ML estimates for real and hypothetical materials:

## LaMnBeAl₃Si₄ (R3m), neutral Va_La, lanthanum-rich environment
ML-r2SCAN results
change in total magnetic moment: 0.03 μB

## Ti5PdZn6 (Immm), neutral Zn vacancy, Zn-rich
ML-r2SCAN results
change in total magnetic moment: 0.03 μB

## Fe₃Ni (Pm3̄m), neutral Va_Fe, iron-rich environment
ML-r2SCAN results
change in total magnetic moment: -2.48 μB

## YRu₂Al₂ (I4/mmm), neutral Va_Y, yttrium-rich environment
ML-r2SCAN results
change in total magnetic moment: 0.00 μB

## GdTaSn (P6̄2m), neutral Va_Gd, gadolinium-rich environment
ML-r2SCAN results
change in total magnetic moment: -4.31 μB

## Mg2CrGe5B2 (P4/mbm), neutral Ge vacancy, Ge-rich
ML-r2SCAN results
change in total magnetic moment: 0.01 μB

## MnNi (P4/mmm), neutral Mn vacancy, Mn-rich
ML-r2SCAN results
change in total magnetic moment: 4.36 μB

## YPtSi (P213), neutral Pt vacancy, Pt-rich
ML-r2SCAN results
change in total magnetic moment: 0.00 μB

## KSrBiWO₆ (P4₂/nnm), neutral Va_O, oxygen-rich environment
ML-r2SCAN results
change in total magnetic moment: 0.00 μB

## strontium orthostannate (I4/mmm), neutral Va_O, oxygen-rich environment
ML-r2SCAN results
change in total magnetic moment: 0.00 μB

## ZnTe₃ (P4̄2₁m), neutral Va_Te, tellurium-rich environment
ML-r2SCAN+rVV10 results
change in total magnetic moment: 0.00 μB

## RuGe₃O₈ (Immm), neutral Va_Ge, germanium-rich environment
ML-r2SCAN results
change in total magnetic moment: 0.04 μB

## Zn₂GaO₄ (Fd3̄m), neutral Va_Ga, gallium-rich environment
ML-r2SCAN+U results
change in total magnetic moment: -0.56 μB

## Sr₂Pt₂In (C2/c), neutral Va_Sr, strontium-rich environment
ML-r2SCAN results
change in total magnetic moment: -0.01 μB

## BaMgSiS4 (P21/m), neutral Mg vacancy, Mg-rich
ML-r2SCAN+rVV10 results
change in total magnetic moment: 0.00 μB

## Pb₂FeWO₆ (R3̄m), neutral Va_Pb, lead-rich environment
ML-r2SCAN+U results
change in total magnetic moment: 0.02 μB